Output of a DFT surrogate for known or invented materials:

Calculations on non-crystalline Ge$_{0.42}$Ti$_{0.33}$Hf$_{0.19}$Pb$_{0.06}$O$_{1.94}$ with ML-r²SCAN with HSE06's shift (remark: a learned potential made the glass; this method failed a lab check) yield a predicted E$_{g}$ (Tauc) of 4.36 eV. Calculations on BaLu$_{2}$Te$_{4}$ (Pnma) with ML-GGA-PBEsol yield a modulus of elasticity in shear of 23.8 GPa. Calculations on a neutral O-site vacancy in Ca$_{3}$Co$_{3}$Si$_{8}$NiSnO$_{24}$ (P$\bar{1}$) (O-rich chemical potentials) with ML-r²SCAN+U yield an E$_{f}$ of 4.90 eV. Calculations on ZrRh$_{5}$As (P4/mmm) with ML-r²SCAN yield a B$_{0}$ of 217 GPa. Calculations on the Li$_{4}$Mg$_{2}$HfZr$_{3}$N$_{8}$(0001) surface (R$\bar{3}$m) with ML-r²SCAN yield an ionization potential of 2.33 eV. With ML-r²SCAN+rVV10, we obtain for glassy Te₀.₄₅Ti₀.₃₈Ge₀.₁₂Al₀.₀₅Ox (remark: a learned potential made the glass) a volumetric mass density of 4.69 g cm⁻³. Calculations on NaF (001) with a NiAl (110) overlayer with ML-r²SCAN+rVV10 with HSE06 band edges yield an electron Schottky barrier of 3.32 eV. Calculations on ZnMn$_{4}$O$_{8}$ (P2$_{1}$/c) (absolute temperature 300 K) with ML-r²SCAN+U yield a lattice thermal conductivity κ$_{pure}$ of isotopically pure material of 7.7 W/m-K. With ML-r²SCAN, we obtain for TcW$_{2}$O$_{6}$ (P4$_{2}$/mnm) a B$_{0}$ of 270 GPa. Calculations on BaB$_{4}$S$_{7}$ (Amm2) with ML-r²SCAN0 (remark: without LO-TO splitting) yield a top zone-centre optical mode of 807 cm^-1. With ML-r²SCAN+rVV10 with HSE06 band edges, we obtain for the Tl₂PtCl₆ (111) [Fm3̄m]/B₆O (011̄2) [R3̄m] heterojunction a VBO (Tl$_{2}$PtCl$_{6}$ relative to B$_{6}$O) of -0.73 eV. Calculations on Pt (100) (Fm$\bar{3}$m) on top of SrAl$_{4}$O$_{7}$ (110) (C2/c) with ML-r²SCAN+rVV10 (remark: this method failed a lab check) yield an interfacial work of separation of 1.69 J/m². Calculations on C2/m Nb6C5(021) on F-43m GaN(110) with ML-r²SCAN+rVV10 with HSE06 band edges (remark: this method failed a lab check) yield an electron Schottky barrier of 0.78 eV. Calculations on the interface of MgS$_{0.1875}$Se$_{0.8125}$ with In$_{0.125}$Ga$_{0.875}$As$_{0.6875}$Sb$_{0.3125}$ (substrate: In$_{0.3125}$Ga$_{0.6875}$P(001)) with ML-HSE06 with spin–orbit coupling (remark: this method failed a lab check) yield a VBO (MgS$_{0.1875}$Se$_{0.8125}$ relative to In$_{0.125}$Ga$_{0.875}$As$_{0.6875}$Sb$_{0.3125}$) of -2.30 eV. With ML-r²SCAN, we obtain for a dilute Ni impurity in bcc titanium a heat of solution ΔH$_{sol}$ from the pure element of -0.16 eV. With ML-r²SCAN+rVV10 with HSE06 band edges, we obtain for monolayer HfSe2 on Zn(10-10) (remark: this method failed a lab check) an electron Schottky barrier of 0.24 eV. Calculations on C$_{12}$H$_{8}$N$_{2}$Se$_{4}$S$_{2}$ (C2/c) with ML-r²SCAN+rVV10 yield a hole effective mass m$_{h}$* of 3.8 m₀. Calculations on Co incorporated on the Ta sublattice in CsTaB$_{2}$O$_{6}$ (Pmn2$_{1}$) with ML-r²SCAN with HSE06 band edges (remark: further charges may be stable) yield a (+1/0) charge transition level above the VBM of 1.09 eV. With ML-r²SCAN, we obtain for the (101) surface of Sc2SnTe (I41/amd) a surface energy of 0.73 J/m². With ML-HSE06 with spin–orbit coupling, we obtain for the interface of In$_{0.375}$Ga$_{0.625}$As$_{0.0625}$Sb$_{0.9375}$ with InAs (substrate: GaSb(001)) (remark: this method failed a lab check) a VBO (In$_{0.375}$Ga$_{0.625}$As$_{0.0625}$Sb$_{0.9375}$ relative to InAs) of 0.67 eV. With ML-r²SCAN+rVV10 with HSE06 band edges, we obtain for CuZn(110) on SrHfO3(001) (orthorhombic perovskite structure) an electron Schottky barrier of 2.17 eV. With ML-r²SCAN with HSE06 band edges, we obtain for Au$_{2}$Ga in contact with Si (001), with N segregated at the interface (remark: this method failed a lab check) an electron Schottky barrier of 0.65 eV. Calculations on the NaZn$_{2}$ScO$_{4}$(01$\bar{1}$2) surface (R$\bar{3}$m) with ML-r²SCAN+U yield a surface energy of 0.96 J/m². Calculations on the La$_{2}$Pd$_{4}$Zn$_{3}$In(001) surface (P$\bar{4}$m2) with ML-r²SCAN yield a workfunction of 3.41 eV.